Estimated by a model fitted to DFT

With surrogate r²SCAN+rVV10, we obtain for Cr(110) on WO2(100) (tugarinovite structure) (remark: this method has passed no lab check, and failed one on pairs that react) an interfacial cleavage energy of 2.91 J m-2.
With surrogate r²SCAN+rVV10, we obtain for nickel nitride (0001) grown on ThCu2P2(0001) (remark: this method failed a lab check: work of separation) a work of separation (WoS) of 2.79 J m-2.
With surrogate r²SCAN+rVV10, we obtain for lanthanum(111)/silica(0001) (quartz type) (remark: this method failed a lab check: a work of adhesion's change between two substrates) an interfacial cleavage energy of 0.39 J m-2.
With surrogate r²SCAN+rVV10, we obtain for silver(110) grown on Ga2AsP(112) [zincblende (110)] (remark: this method failed a lab check: work of separation) a work of separation (WoS) of 1.15 J m-2.
Calculations on Pnma PdSi(111) on Fm-3m NbN(100) with surrogate r²SCAN+rVV10 yield a work of separation (WoS) of 1.8 J m-2.
Calculations on I4/mmm K2HgO2(001) on P63/mmc Li3As(10-11) with surrogate r²SCAN+rVV10 yield a work of separation (WoS) of 0.87 J m-2.
With surrogate r²SCAN+rVV10, we obtain for molybdenum monocarbide (10-10) grown on lanthanum oxyfluoride (100) (remark: this method failed a lab check: work of separation) a work of separation (WoS) of 0.83 J m-2.
With surrogate r²SCAN+rVV10, we obtain for CuPd(110) on Ta-ended TaN(10−11) (tungsten carbide structure) (remark: this method has passed no lab check, and failed one on pairs that react) an interfacial cleavage energy of 4.22 J m-2.
Calculations on P63/mmc CrSb(0001) on Fd-3m HfMo2(100) with surrogate r²SCAN+rVV10 yield a work of separation (WoS) of 3.44 J m-2.
Calculations on ruthenium diarsenide (010) grown on lanthanum fluorosulfide (101) with surrogate r²SCAN+rVV10 yield a work of separation (WoS) of 0.91 J m-2.
Calculations on I4/mcm W2B(101) on P21/c Bi2O3(010) with surrogate r²SCAN+rVV10 (remark: this method failed a lab check: work of separation) yield a work of separation (WoS) of 1.59 J m-2.
Calculations on aluminum(111) grown on Mo5Ge3(101) with surrogate r²SCAN+rVV10 yield a work of separation (WoS) of 2.97 J m-2.
With surrogate r²SCAN+rVV10, we obtain for YZn(100) grown on silver cobalt oxide (0001) (remark: this method failed a lab check: work of separation) a work of separation (WoS) of 3.46 J m-2.
Calculations on gold(111) grown on ZrRu(111) with surrogate r²SCAN+rVV10 yield a work of separation (WoS) of 3.38 J m-2.
With surrogate r²SCAN+rVV10, we obtain for titanium dioxide (101) (P42/mnm) grown on KSmS2(0001) a work of separation (WoS) of 0.28 J m-2.
Calculations on V3B4(110) grown on germanium(100) with surrogate r²SCAN+rVV10 (remark: this method failed a lab check: work of separation) yield a work of separation (WoS) of 2.52 J m-2.
Calculations on lanthanum copper oxyselenide (100) grown on dysprosium oxytelluride (103) with surrogate r²SCAN+rVV10 yield a work of separation (WoS) of 0.96 J m-2.
Calculations on dicobalt silicide (001) grown on Sr3SnO(100) with surrogate r²SCAN+rVV10 yield a work of separation (WoS) of 2.11 J m-2.
Calculations on TiTc(111) grown on copper dialuminide (110) with surrogate r²SCAN+rVV10 yield a work of separation (WoS) of 4.3 J m-2.
With surrogate r²SCAN+rVV10, we obtain for Zr3Ge(100) grown on ScNi2(100) a work of separation (WoS) of 3.47 J m-2.
Calculations on FeAl6(001) grown on ScPtSb(110) with surrogate r²SCAN+rVV10 (remark: this method failed a lab check: work of separation) yield a work of separation (WoS) of 2.01 J m-2.
Calculations on ScRh3(100) grown on aluminum diboride (10-11) with surrogate r²SCAN+rVV10 yield a work of separation (WoS) of 4.89 J m-2.
Calculations on Ba2ZrS4(001) grown on t-ZrO2(100) with surrogate r²SCAN+rVV10 yield a work of separation (WoS) of 0.68 J m-2.
With surrogate r²SCAN+rVV10, we obtain for V2GaC(0001) grown on Pd13Te3(111) a work of separation (WoS) of 4.01 J m-2.
With surrogate r²SCAN+rVV10, we obtain for scandium(III) sulfide (001) grown on sodium tetrafluoroaluminate (010) a work of separation (WoS) of 0.5 J m-2.
Calculations on zinc(0001)/K2NiF4-structured strontium orthotitanate (001) with surrogate r²SCAN+rVV10 (remark: this method failed a lab check: a work of adhesion's change between two substrates) yield an interfacial cleavage energy of 0.8 J m-2.
With surrogate r²SCAN+rVV10, we obtain for Co2MnGa(110) grown on Bi2In4S9(100) (remark: this method failed a lab check: work of separation) a work of separation (WoS) of 1.17 J m-2.
With surrogate r²SCAN+rVV10, we obtain for copper germanium telluride (010) grown on sodium fluoride (100) (remark: this method failed a lab check: work of separation) a work of separation (WoS) of 0.2 J m-2.
Calculations on NdMg2(111) grown on niobium diboride (0001) with surrogate r²SCAN+rVV10 yield a work of separation (WoS) of 3.73 J m-2.
With surrogate r²SCAN+rVV10, we obtain for Fm-3m PbSe(100) on F-43m LuNiSb(110) a work of separation (WoS) of 1.17 J m-2.
Calculations on antimony telluride (0001) grown on BaAgP(0001) with surrogate r²SCAN+rVV10 yield a work of separation (WoS) of 0.75 J m-2.
With surrogate r²SCAN+rVV10, we obtain for magnesium bismuthate (110) grown on strontium pyroniobate (010) a work of separation (WoS) of 0.77 J m-2.